Output of a DFT surrogate for possibly hypothetical materials:

According to ML-HSE06, a missing oxygen atom (v$_{\mathrm{O}}$) in tetragonal CaCs$_{2}$GeO$_{4}$ (#82) (remark: further charges may be stable) has an E(1+/0) - E$_{VBM}$ of 2.34 eV. According to ML-HSE06, O on Cl's site in C3H4BN2Cl3 (P-1) (remark: further charges may be stable) has an E(1+/0) - E$_{VBM}$ of 0.74 eV. According to ML-DD-RSH-CAM, lithium replacing magnesium (Li$_{\mathrm{Mg}}$) in rhombohedral MgGeO$_{3}$ (#148) (remark: further charges may be stable) has an E(1+/0) - E$_{VBM}$ of 1.55 eV. At the ML-HSE06 level, carbon replacing oxygen (C$_{\mathrm{O}}$) in trigonal SnSrTeO$_{6}$ (#149) (remark: further charges may be stable) shows an E(1+/0) - E$_{VBM}$ of 3.26 eV. According to ML-r²SCAN with HSE06 band edges, Te on Gd's site in CaGd2Te4 (I-42d) (remark: further charges may be stable) has an E(1+/0) - E$_{VBM}$ of 0.51 eV. At the ML-r²SCAN+rVV10 with HSE06 band edges level, tin replacing cadmium (Sn$_{\mathrm{Cd}}$) in orthorhombic ZnCd$_{2}$Se$_{3}$ (#44) (remark: further charges may be stable) shows an E(1+/0) - E$_{VBM}$ of 1.35 eV. According to ML-HSE06, a missing oxygen atom (v$_{\mathrm{O}}$) in monoclinic Y$_{3}$O$_{3}$TeCl (#13) (remark: further charges may be stable) has an E(1+/0) - E$_{VBM}$ of 1.62 eV. At the ML-HSE06 level, interstitial O in Ni3Ti2O7 (Fmm2) (remark: further charges may be stable) shows an E(1+/0) - E$_{VBM}$ of 0.79 eV. According to ML-DD-RSH-CAM, an aluminum interstitial (Al$_{\mathrm{i}}$) in orthorhombic GaAlB$_{6}$O$_{12}$ (#63) (remark: further charges may be stable) has an E(1+/0) - E$_{VBM}$ of 7.99 eV. At the ML-HSE06 level, tin replacing aluminum (Sn$_{\mathrm{Al}}$) in rhombohedral Al$_{3}$O$_{3}$N (#166) (remark: further charges may be stable) shows an E(1+/0) - E$_{VBM}$ of 4.66 eV. According to ML-HSE06, a titanium antisite on the sulfur site (Ti$_{\mathrm{S}}$) in orthorhombic Ti$_{2}$PS$_{10}$ (#18) (remark: further charges may be stable) has an E(1+/0) - E$_{VBM}$ of 1.01 eV. According to ML-r²SCAN with HSE06 band edges, O_i in Mn2CaBaO5 (P4/mmm) (remark: further charges may be stable) has an E(1+/0) - E$_{VBM}$ of 0.58 eV. According to ML-DD-RSH-CAM, a lead antisite on the magnesium site (Pb$_{\mathrm{Mg}}$) in cubic MgPb$_{3}$Se$_{4}$ (#225) (remark: further charges may be stable) has an E(1+/0) - E$_{VBM}$ of 0.01 eV. At the ML-r²SCAN with HSE06 band edges level, niobium replacing zirconium (Nb$_{\mathrm{Zr}}$) in rhombohedral TiZrPb$_{2}$O$_{6}$ (#160) (remark: further charges may be stable) shows an E(1+/0) - E$_{VBM}$ of 3.27 eV. At the ML-PBE0 level, zinc replacing gallium (Zn$_{\mathrm{Ga}}$) in monoclinic Ga$_{2}$O$_{3}$ (#12) (remark: further charges may be stable) shows an E(1+/0) - E$_{VBM}$ of 0.73 eV. According to ML-r²SCAN with HSE06 band edges, a missing oxygen atom (v$_{\mathrm{O}}$) in tetragonal Zn$_{2}$GeO$_{3}$ (#129) (remark: further charges may be stable) has an E(1+/0) - E$_{VBM}$ of 1.12 eV. At the ML-r²SCAN with HSE06 band edges level, chlorine replacing oxygen (Cl$_{\mathrm{O}}$) in orthorhombic ordered Sn$_{0.25}$Ge$_{0.75}$O$_{2}$ (#71) (remark: further charges may be stable) shows an E(1+/0) - E$_{VBM}$ of 3.24 eV. According to ML-HSE06, Zr on Y's site in YAgSe2 (P212121) (remark: further charges may be stable) has an E(1+/0) - E$_{VBM}$ of 1.36 eV. According to ML-HSE06, nitrogen replacing germanium (N$_{\mathrm{Ge}}$) in monoclinic GeS$_{2}$ (#14) (remark: further charges may be stable) has an E(1+/0) - E$_{VBM}$ of 1.43 eV. At the ML-DD-RSH-CAM level, niobium replacing zirconium (Nb$_{\mathrm{Zr}}$) in orthorhombic ZrCaS$_{3}$ (#62) (remark: further charges may be stable) shows an E(1+/0) - E$_{VBM}$ of 1.33 eV. According to ML-r²SCAN+rVV10 with HSE06 band edges, a lithium antisite on the gallium site (Li$_{\mathrm{Ga}}$) in hexagonal GaLi$_{3}$K$_{6}$Sb$_{4}$ (#194) (remark: further charges may be stable) has an E(1+/0) - E$_{VBM}$ of 0.19 eV. At the ML-r²SCAN+rVV10 with HSE06 band edges level, a tungsten antisite on the selenium site (W$_{\mathrm{Se}}$) in hexagonal WSe$_{2}$ (#194) (remark: further charges may be stable) shows an E(1+/0) - E$_{VBM}$ of 0.63 eV. At the ML-DD-RSH-CAM level, a lithium interstitial (Li$_{\mathrm{i}}$) in rhombohedral SmLiTe$_{2}$ (#166) (remark: further charges may be stable; 4f levels left out) shows an E(1+/0) - E$_{VBM}$ of 1.62 eV. According to ML-r²SCAN with HSE06 band edges, an oxygen interstitial (O$_{\mathrm{i}}$) in monoclinic Zr$_{3}$O$_{3}$N$_{2}$ (#8) (remark: further charges may be stable) has an E(1+/0) - E$_{VBM}$ of 0.72 eV.